Machine-learning estimates for real and hypothetical materials

| Compound | Space group | Method | Result |
|---|---|---|---|
| TlSe2 | C2/c | ML-r²SCAN+SOC | r²SCAN energy gap with spin-orbit interaction 0.57 eV |
| Pb2ZrSnO6 | Pm | ML-r²SCAN+SOC | valence-band spin splitting Δv 6.13 meV |